Machine-learning estimates, not calculations

formula	symmetry	case	functional	remark	result
HfSiO4	I41/amd	Fe on Hf's site next to Y on Hf's site	ML-estimated DFT-HSE06	shallow levels aren't counted	transition level above valence band (-1/-2) 1.88 eV
boron nitride	#216	(S_N + Y_B) complex	ML-predicted DFT-HSE06	shallow levels aren't counted	transition level above valence band (+1/0) 5.49 eV